Approximate values from a learned model for real and hypothetical materials (not first-principles results)

SnWF₆ (P2/c)
functional: ML-HSE06
electronic part of the relative permittivity (ε_el): 2.82

a-Ti₀.₈Hf₀.₂O₁.₄₅N₀.₃₆/InGaP₂ interface
functional: ML-r2SCAN with hybrid band edges
remark: a learned potential made the glass; this method failed a lab check
conduction band offset of Ti₀.₈Hf₀.₂O₁.₄₅N₀.₃₆ with respect to InGaP₂: 0.43 eV

Cs₅Cl (P3̄m1), (011̄1) surface plane
functional: an ML model of the study of adsorption in HSE06 (starting from r2SCAN's structures)
adsorption energy E_ads of CO calculated with the HSE06 hybrid functional: -0.27 eV

LiZn₃InS₅ (P1)
functional: ML-r²SCAN
compression modulus: 61 GPa

a-HfO₂/largely disordered Mo₃La interface, with 7 interfacial O atoms per nm²
functional: ML-r²SCAN
remark: a learned potential made the glass
unrelaxed work of adhesion: 3.33 J/m²

C₃H₃IO₂ (Cmce)
functional: ML-r2SCAN+rVV10
predicted bandgap: 2.82 eV

monolayer WS2 on Ni(100)
functional: ML-r2SCAN+rVV10
rigid work of separation: 1.52 J/m²

a-Al₀.₉Sc₀.₁O₀.₉₁N₀.₃₉/ML MoTe₂ interface
functional: ML-r2SCAN with hybrid band edges
remark: a learned potential made the glass; this method failed a lab check
conduction band offset of Al₀.₉Sc₀.₁O₀.₉₁N₀.₃₉ with respect to MoTe₂: 1.48 eV

KTa0.25Nb0.75O3/PbSnO3 on SrTiO3(001)
functional: an ML model of a dielectric-dependent hybrid + spin-orbit coupling
remark: this method failed a lab check
conduction band offset of PbSnO₃ with respect to KTa₀.₂₅Nb₀.₇₅O₃: 0.70 eV

CaGd₃LuSi₃O₁₃ (P6₃)
functional: ML-r²SCAN
remark: without LO-TO splitting
highest optical phonon frequency at Γ: 1013 cm^-1

Na₂Ti₄O₉ (P3̄c1)
functional: ML-HSE06
remark: without LO-TO splitting
highest optical phonon frequency at Γ: 842 cm^-1

amorphous Hf53Ga26Zn21 oxide
functional: ML-r2SCAN+rVV10
remark: a learned potential made the glass
ΔE_form: -2.95 eV per atom

Ca₈Ir₇SnO₂₄ (Pm3̄m)
functional: ML-HSE06
formation energy: -1.75 eV per atom

Zn(0001) on HfC(110) (rock salt structure)
functional: ML-r2SCAN+rVV10
remark: this method failed a lab check
interface separation energy: 3.03 J/m²

CuPd (110)–ZrSiO₄ (101) (zircon type) interface
functional: ML-r2SCAN+rVV10 with HSE06 band edges
n-type Schottky barrier: 3.42 eV

Ti₄RhPd (Cmmm), (1 1 0) surface plane
functional: ML-r²SCAN
work function: 3.66 eV

interface of CdSeTe (Te fraction 0.6875) with CdSeTe (Te fraction 0.3125), (001) orientation, at the in-plane lattice constant of CdSe₀.₅Te₀.₅
functional: ML-HSE06 + spin-orbit coupling
remark: this method failed a lab check
conduction band offset of CdSe₀.₆₈₇₅Te₀.₃₁₂₅ with respect to CdSe₀.₃₁₂₅Te₀.₆₈₇₅: -0.22 eV

TiSnO₄ (Cmm2), point defect Cl_O
functional: ML-r2SCAN with HSE06 band edges
remark: further charges may be stable
transition level ε(-/0) measured from the VBM: 3.62 eV

CaMgInSiSb (P3m1), (112̄2) surface plane, from the bulk band edges
functional: ML-r2SCAN+rVV10
ionization energy: 3.71 eV

Y₇O₁₀ (Pnna)
functional: ML-r²SCAN
shear modulus: 60 GPa

Hf (P63/mmc), dilute Se solute
functional: ML-r²SCAN
enthalpy of dissolution of the solute from its elemental form: -0.31 eV

amorphous P42Zn25Si19Ag14 oxide
functional: ML-r2SCAN+rVV10
remark: a learned potential made the glass
ΔE_form: -2.27 eV per atom

interface of ZnTe with InGaSb (In fraction 0.125), (001) orientation, at the in-plane lattice constant of GaSb
functional: ML-HSE06 + spin-orbit coupling
remark: this method failed a lab check
conduction band offset of In₀.₁₂₅Ga₀.₈₇₅Sb with respect to ZnTe: -0.71 eV

Na9CaZr24N36 (P2)
functional: ML-r²SCAN
compression modulus: 157 GPa